# Predictions of a model fitted to DFT (not first-principles results)

[ML-r2SCAN+rVV10] ScSe6Y5 (No. 164): predicted bandgap energy = 0.0 eV
[an ML model of a dielectric-dependent hybrid+SOC] La0.5Bi0.5ScO3/SrTiO3 heterostructure on a (001) AgTaO3 substrate (remark: this method failed a lab check): conduction band step from the first layer to the second layer = -1.0 eV
[ML-r2SCAN meta-GGA] amorphous SiO2/HfO2 with an oxide layer of 75% Sc and 25% Ca (remark: a learned potential made the glass; this method failed a lab check; the HfO2 is largely crystalline): Vt shift = -0.33 V
[ML-r2SCAN meta-GGA] Hg3O26Sn3Zn20 (No. 5): ΔHf = -1.4 eV atom⁻¹
[ML-r2SCAN meta-GGA] Rh2GeSeS2 (Imm2), (100) surface, from the bulk band edges: ionization potential = 5.3 eV
[ML-HSE06+SOC] AlAsSb (Sb content 50%)/In0.625Ga0.375As0.4375Sb0.5625 heterostructure on a (001) GaSb substrate (remark: this method failed a lab check): conduction band step from the first layer to the second layer = -0.7 eV
[ML-HSE06+SOC] Ge/GaAsSb (Sb content 37.5%) heterostructure on a (110) Hg0.5Cd0.5S substrate (remark: this method failed a lab check): valence band step from the second layer to the first layer = 0.3 eV
[ML-r2SCAN meta-GGA] AuK2Sb (No. 63): bulk modulus K = 19 GPa
[ML-r2SCAN meta-GGA] Bi in Ag at 600 K: Gibbs free energy of grain boundary segregation = -0.3 eV
[ML-r2SCAN+rVV10] CuMnSe3 (P-421m): predicted bandgap energy = 0.0 eV
[ML-r2SCAN+rVV10] non-crystalline aluminum boron titanium oxide (Al0.75B0.2Ti0.05O1.525) (remark: a learned potential made the glass): formation energy E_f = -3.1 eV atom⁻¹
[ML-HSE06+SOC] Zn0.1875Cd0.8125Se/Cd0.875Mg0.125S0.875Se0.125 on Ge(110) (remark: this method failed a lab check): valence band step from the second layer to the first layer = 0.7 eV
[ML-r2SCAN+rVV10 with HSE06 band edges] P-4m2 Ga2AsP(112) [zincblende (110)] on P2/c ScTaO4(010): valence band step from the substrate to the film = 3.6 eV
[ML-r2SCAN+rVV10] SrAg5 (0001) [P6/mmm]/PbTe (100) [Fm-3m] interface (remark: this method failed a lab check): interface separation energy = 1.0 J m-2
[ML-HSE06 hybrid DFT] CdSe5Zn4 (No. 160), In-for-Cd substitution (remark: further charges may be stable): E(+1/0) - E_VBM = 1.9 eV
[ML-r2SCAN meta-GGA] CdAg electrode on a-Al2O3 (remark: a learned potential made the glass; this method failed a lab check): effective work function (EWF) = 3.9 eV
[ML-r2SCAN+rVV10 with HSE06 band edges] WC (10-10) [P-6m2]/ZnSiO3 (010) [C2/c] interface (remark: this method failed a lab check): ΦBn = 2.0 eV
[ML-HSE06+SOC] Si0.125Ge0.875/Ge0.96875Sn0.03125 on Si(001) (remark: this method failed a lab check): conduction band step from the first layer to the second layer = 0.0 eV
[ML-r2SCAN+rVV10] Bi2F4Se (No. 166), (10-17) facet: ionization potential = 5.9 eV
[ML-DD-RSH-CAM] F2Mg (No. 136), O-for-F substitution (remark: further charges may be stable): E(0/−1) - E_VBM = 8.2 eV
[ML-r2SCAN+rVV10] bilayer MoLi2S4 (remark: this method failed a lab check): separation work = 0.20 J m-2
[ML-r2SCAN with HSE06 band edges] ScCu2Ga contact on AlGaAs2 (110) (remark: this method failed a lab check): ΦBn = 0.7 eV
[ML-r2SCAN meta-GGA] Bi5F40Rb6Sb5Tl4 (No. 1): εs = 15
[ML-r2SCAN meta-GGA] Hf6O36Ra12TiZr5 (No. 12): high-frequency relative permittivity = 4.6
[ML-r2SCAN meta-GGA] BeGeHf (No. 187): room-temperature resistivity = 16 μΩ cm
[ML-r2SCAN meta-GGA] Tc dissolved in Ta at 650 K: Gibbs free energy of grain boundary segregation = -0.2 eV
[ML-r2SCAN meta-GGA] Al9HfZr2 (No. 123): plasma frequency ωp = 5.8 eV
[ML-r2SCAN meta-GGA] amorphous SiO2–Y2O3–Ta2O5 (90.7 mol% SiO2, 6 mol% Y2O3, 3.3 mol% Ta2O5) (remark: a learned potential made the glass): predicted band gap including tail states = 4.5 eV
[ML-RPBE] Ge22N29 (No. 12), (001) facet: Cl adsorption energy (RPBE) = -0.2 eV
[ML-r2SCAN+U] Ca2As2O7 (P41212) (remark: without LO-TO splitting): highest-frequency Γ mode without LO–TO splitting = 936 1/cm
[ML-r2SCAN meta-GGA] Ge2PtY (No. 71): modulus of rigidity (G) = 58 GPa
[ML-r2SCAN meta-GGA] Sc5Si3 contact on AlAs (001): interface energy per unit area = 0.0 J m-2